1. Al(001) coating on niobium monoxide-type NbO(110): ML-r²SCAN+rVV10 (remark: this method failed a lab check) work of separation 2.68 J/m²
2. CuZn(110) coating on spinel-type MgAl2O4(001): ML-r²SCAN+rVV10 (remark: this method failed a lab check) work of separation 0.58 J/m²
3. Al(111) coating on sinoite-type Si2N2O(010): ML-r²SCAN+rVV10 (remark: this method failed a lab check) work of separation 1.92 J/m²
4. Nb(110) coating on α-MoB-type MoB(112): ML-r²SCAN+rVV10 (remark: this method failed a lab check) work of separation 4.79 J/m²
5. Ta(110) coating on rock salt-type CaO(001): ML-r²SCAN+rVV10 (remark: this method failed a lab check) work of separation 1.20 J/m²
6. Re(0001) coating on bixbyite-type Y2O3(110): ML-r²SCAN+rVV10 (remark: this method failed a lab check) work of separation 1.46 J/m²
7. Ag(111) on MgAl2O4(001) (spinel structure): ML-r²SCAN+rVV10 (remark: this method failed a lab check) work of separation 0.63 J/m²
8. Ga(010) on ZnGa2O4(001) (spinel structure): ML-r²SCAN+rVV10 (remark: this method failed a lab check) work of separation 1.11 J/m²
9. Os(0001) on K-ended KMgF3(001) (cubic perovskite structure): ML-r²SCAN+rVV10 (remark: this method failed a lab check) work of separation 0.33 J/m²
10. Mo(110) on SrHfO3(001) (orthorhombic perovskite structure): ML-r²SCAN+rVV10 (remark: this method failed a lab check) work of separation 1.94 J/m²
11. Zr(0001) on Li2O(111) (antifluorite structure): ML-r²SCAN+rVV10 (remark: this method failed a lab check) work of separation 0.82 J/m²
12. Ru(0001) coating on CuAl2-type Ta2B(101): ML-r²SCAN+rVV10 (remark: this method failed a lab check) work of separation 5.28 J/m²